compound & space group & system & functional & remark & ε(−1/0) − E$_v$ [eV] \\
\hline
AgAsTeO$_6$ & P$\bar{3}$1c & Ga substitutional on Te (Ga$_{\mathrm{Te}}$) & ML-r2SCAN with HSE06 band edges & further charges may be stable & 0.60 \\